## La2MgCuF10 (space group Pmn21)
ML-r2SCAN results
total integrated IR intensity: 4159 km/mol

## VCr2Sb (space group Fm-3m)
ML-r2SCAN results
θD: 380 K

## Ba4PdSi2O10 (space group #64)
ML-r2SCAN shifted to the HSE06 gap results
birefringence (λ = 589 nm): 0.09

## Mg2CuIn8 (space group #123)
ML-r2SCAN results
C13: 43 GPa

## N18H6Mg3O12 (space group #148)
ML-r2SCAN+rVV10 results
in-plane (ab) electron effective mass: 8 m₀

## SrSb2O(BO3)2 (space group #176)
ML-r2SCAN+rVV10 results
cohesive energy: 5.6 eV per atom

## Mg2As (space group #227)
ML-r2SCAN results
remark: probably metallic, and in good metals electrons carry most of the heat
minimum lattice thermal conductivity: 0.72 W/(m K)

## Cs3VMo2(SO4)6 (space group #147)
ML-r2SCAN+U and HSE06 results
n_max − n_min: 0.03

## Na3Ag3B6Pd14 (space group Pm)
ML-r2SCAN results
largest principal plasma frequency: 3.9 eV

## ZnAlCr5 (space group #123)
ML-r2SCAN results
lowest free-carrier plasma energy: 1.7 eV

## Ga2HfO5 (space group #63)
ML-r2SCAN results
minimum lattice thermal conductivity: 1.3 W/(m K)

## Ba3As14 (space group #14)
ML-r2SCAN results
C44: 15 GPa

## LaMg2Zn5Cd5In2B (space group P3)
ML-r2SCAN results
volume-normalized absorption cross section of a small nanosphere in water (700–1350 nm): 2.5 μm²/μm³

## AlPtCuSn (space group #119)
ML-r2SCAN results
cohesive energy: 4.5 eV per atom

## Rb3MgScNiRh (space group I4/mmm)
ML-r2SCAN results
longitudinal sound velocity: 2.7 km/s

## Y8SnSe2S5 (space group I4/m)
ML-r2SCAN+rVV10 results
lowest free-carrier plasma energy: 3.8 eV

## CaRhSnGe2 (space group #119)
ML-r2SCAN results
ε2 at 0.75 eV excluding the intraband (Drude) term: 37

## Sr2ZnMoO6 (space group #225), N substitutional on O (NO), growth conditions most conducive to defect formation
ML-r2SCAN with HSE06 band edges results
remark: further charges may be stable
defect formation energy ΔHD,q (q = +2, EF = EV): -0.8 eV

## K6PuO12 (space group #146)
ML-r2SCAN+SOC results
SOC-induced spin-splitting parameter α (conduction band): 0.061 eV Å

## YZrPt6 (space group #123)
ML-r2SCAN results
longitudinal sound velocity: 4.5 km/s

## Sc2Ca3In (space group P4mm)
ML-r2SCAN results
R(450 nm): 45 %

## NbCu2ReF9 (space group #1)
ML-r2SCAN+U results
bulk modulus B: 21 GPa

## La2Sc3Ni5 (space group #129)
ML-r2SCAN results
largest principal plasma frequency: 4.2 eV

## Au5Ag5Al2 (space group #71)
ML-r2SCAN results
lowest free-carrier plasma energy: 6.1 eV

## Pd4Ni3Ag (space group #12)
ML-r2SCAN results
spin polarisation at the Fermi level: -72 %

## CaAcAgS3 (space group #63)
ML-r2SCAN+SOC results
Eg (r2SCAN+SOC): 2.3 eV

## LaAuZn3 (space group #107)
ML-r2SCAN results
rms band velocity at the Fermi level: 5.2 ×10⁵ m/s

## Ag3Au3La2 (space group #63)
ML-r2SCAN results
spin-orbit-corrected formation energy per atom: -0.6 eV per atom

## GeSi2As3 (space group #8)
ML-r2SCAN results
polaron binding energy for holes: 3 meV

## Zr2Rh2Ge (space group #15)
ML-r2SCAN results
average interband dielectric loss factor ε″ over the 800–2500 nm band: 45

## Nb3Pd3Pt2Rh3Au (space group I-4m2)
ML-r2SCAN results
ε2 at 2 eV excluding the intraband (Drude) term: 36

## RbAl6Si2F27 (space group #65)
ML-r2SCAN results
volume: 12 A^3/atom